Neural-network predictions for materials that may not exist (not first-principles results):

Within ML-r²SCAN+rVV10, non-crystalline Te-Ge-Ag (29 at.% Ge and 12 at.% Ag, balance Te) (remark: a learned potential made the glass) is found to have a density of 5.96 g/cm³. Within ML-r²SCAN+rVV10, non-crystalline Co-Te-S (31 at.% Te and 25 at.% S, balance Co) (remark: a learned potential made the glass) is found to have a density of 5.98 g/cm³. Within ML-r²SCAN+rVV10, non-crystalline lanthanum tellurium aluminum oxide (La0.56Te0.38Al0.06O1.69) (remark: a learned potential made the glass) is found to have a density of 5.74 g/cm³. amorphous Nb51Ge30Hf19 oxide was studied in ML-r²SCAN+rVV10 (remark: a learned potential made the glass), where its density equals 4.89 g/cm³. Within ML-r²SCAN+rVV10, non-crystalline zinc phosphorus hafnium oxide (Zn0.57P0.22Hf0.21O1.54) (remark: a learned potential made the glass) is found to have a density of 5.72 g/cm³. Within ML-r²SCAN+rVV10, amorphous Hf81Mg19 oxynitride with 23% N (remark: a learned potential made the glass) is found to have a density of 8.92 g/cm³. Within ML-r2SCAN meta-GGA, a-Co-Fe-Ta-Ni (37 at.% Fe, 16 at.% Ta and 9 at.% Ni, balance Co) (remark: a learned potential made the glass) is found to have a density of 10.39 g/cm³. non-crystalline aluminum boron magnesium oxide (Al0.51B0.41Mg0.08O1.46) was studied in ML-r²SCAN+rVV10 (remark: a learned potential made the glass), where its density equals 2.65 g/cm³. Within ML-r²SCAN+rVV10, amorphous As65Zn20W15 oxide (remark: a learned potential made the glass) is found to have a density of 4.71 g/cm³. Within ML-r²SCAN+rVV10, non-crystalline tantalum aluminum niobium oxide (Ta0.83Al0.1Nb0.07O2.4) (remark: a learned potential made the glass) is found to have a density of 6.92 g/cm³. amorphous Ga42Mg31Sn27 oxide was studied in ML-r²SCAN+rVV10 (remark: a learned potential made the glass), where its density equals 5.21 g/cm³. non-crystalline Ge-Te-Ga-Sb (25 at.% Te, 20 at.% Ga and 19 at.% Sb, balance Ge) was studied in ML-r²SCAN+rVV10 (remark: a learned potential made the glass), where its density equals 5.54 g/cm³. non-crystalline WTaON (18.4 at.% W, 9.9 at.% Ta, 55.2 at.% O and 16.5 at.% N) was studied in ML-r²SCAN+rVV10 (remark: a learned potential made the glass), where its density equals 7.13 g/cm³. non-crystalline HfScON (25 at.% Hf, 12.3 at.% Sc, 50.7 at.% O and 11.9 at.% N) was studied in ML-r²SCAN+rVV10 (remark: a learned potential made the glass), where its density equals 8.02 g/cm³. Within ML-r2SCAN meta-GGA, a-Ni-P-Ti (21 at.% P and 17 at.% Ti, balance Ni) (remark: a learned potential made the glass) is found to have a density of 7.23 g/cm³. amorphous Co41Cu21B19Nb19 was studied in ML-r2SCAN meta-GGA (remark: a learned potential made the glass), where its density equals 8.41 g/cm³. non-crystalline HfZrON (27.1 at.% Hf, 13.4 at.% Zr, 16.7 at.% O and 42.9 at.% N) was studied in ML-r²SCAN+rVV10 (remark: a learned potential made the glass), where its density equals 8.69 g/cm³. Within ML-r²SCAN+rVV10, non-crystalline Sn-Si-Te-Zr-O (cation ratio Sn:Si:Te:Zr = 47:42:6:5) (remark: a learned potential made the glass) is found to have a density of 4.50 g/cm³. Within ML-r²SCAN+rVV10, amorphous Nb74Te20Ti6 oxide (remark: a learned potential made the glass) is found to have a density of 4.49 g/cm³. a-Ni-Hf (37 at.% Hf, balance Ni) was studied in ML-r2SCAN meta-GGA (remark: a learned potential made the glass), where its density equals 11.99 g/cm³. non-crystalline Zn-Se-Si (36 at.% Se and 28 at.% Si, balance Zn) was studied in ML-r²SCAN+rVV10 (remark: a learned potential made the glass), where its density equals 4.27 g/cm³. amorphous Al86La14 oxynitride with 15% N was studied in ML-r²SCAN+rVV10 (remark: a learned potential made the glass), where its density equals 3.74 g/cm³. amorphous Ta40Zr37Na16S7 oxide was studied in ML-r²SCAN+rVV10 (remark: a learned potential made the glass), where its density equals 6.06 g/cm³. amorphous B52Si27Zr21 oxynitride with 65% N was studied in ML-r²SCAN+rVV10 (remark: a learned potential made the glass), where its density equals 3.23 g/cm³.